Rough figures, taken from calculations and perturbed at random

approximate HSE06 run on bixbyite In2O3, Al on In's site next to Hf on In's site finished: E_B (neutral) = -0.36 eV